According to ML-DFT-r2SCAN, cubic GaAgSb2F14 (Pm-3m) has an electronic permittivity by r2SCAN of 2.06. According to ML-HSE06, on the structure from r²SCAN, Ca4HfZrW2O12 (P-1) has an electronic permittivity of 4.87. At the ML-DFT-r2SCAN level, hexagonal Ca5(PO4)3Br (P63/m) shows an electronic permittivity of 2.92. At the ML-DFT-r2SCAN level, LaSc15In32O72 (P3) shows an electronic permittivity of 4.37. According to ML-r²SCAN+U and HSE06, LiPdVO4 (Pnma) has an electronic permittivity of 4.74. At the ML-DFT-r2SCAN level, monoclinic NaNb(PO4)2 (C2/m) shows an electronic permittivity of 3.05. According to ML-DFT-HSE06, monoclinic ZnZr3O7 (Cc) has an electronic permittivity of 4.30. At the ML-DFT-r2SCAN level, orthorhombic monosodium cyanamide (Pbcm) shows an electronic permittivity by r2SCAN of 2.50.